Estimates, from a fitted model

# ML-estimated fundamental gap [eV]; ML-estimated bulk modulus [GPa]; ML-estimated modulus of rigidity [GPa]
europium hafnium sulfide EuHfS₃ 1.22 73 38.3
GaO₂Tl 3.16 67 27.7
MgCa(SO₄)₂ 8.39 59 37.2
SrCaSO 4.35 71 40.8
BaMgGeS4 3.45 35.5 18.7
barium yttrium indium telluride Ba₂Y₄In₂Te₁₁ 1.27 35.1 19.0
Ca₂NiSbS₆ 1.16 48.1 24.4
calcium silver gold oxide Ca₄AgAuO₆ 2.53 111 47.2
CaSbClO₂ 3.78 44.2 22.3
Y3TaFe4O13 1.95 173 75
sodium aluminum molybdenum selenide Na₂Al₂MoSe₆ 2.01 23.2 12.3
Ho2Te3 0.95 43.8 24.7
cesium tin selenide Cs₂Sn₂Se₅ 1.91 13.9 8.1
Ge₀.₃₆Pb₀.₆₄Se 0.47 45.0 19.2
potassium terbium silver selenide KTb₂Ag₃Se₅ 1.72 48.6 22.6
gadolinium phosphide GdP₆₆ 0.90 26.3 21.7
Rb4Te2AuBr15 1.86 13.0 5.6
Tl₂In₂S₃Te 1.91 29.4 14.5
zinc cobalt oxide Zn₁.₂₃Co₁.₇₇O₄ 1.83 214 81
Cs₂HgH₄Se₂S₂ 2.48 13.8 6.8
Nd2MgS4 2.70 69 30.4
rhombohedral bismuth tin sulfide Bi₂SnS₄ [R3̄m] 0.75 41.4 21.7
Ni₀.₀₇Cr₀.₉₃OSe₃ 1.18 29.4 17.8
Eu1.95La0.05O3 [P-3m1] 4.20 134 58
cesium terbium manganese oxide CsTbMnO₄ 1.71 81 42.0
Cu₇GeSe₅Ru 0.92 82 28.8
ErSiBi₀.₆Gd₀.₄O₅ 4.09 129 58
Eu₄Zr(SeS)₄ 1.01 66 28.5
Cu₁.₇₂Zn₁.₁₆Si₀.₀₂₉₇Sn₀.₉₆₀₃Se₄ 1.07 60 25.2
CsGd0.85Ce0.15ZnSe3 2.73 26.3 14.6
KCl0.85I0.15 7.28 16.7 8.5
InP₀.₉₇S₀.₀₃ 1.38 68 32.5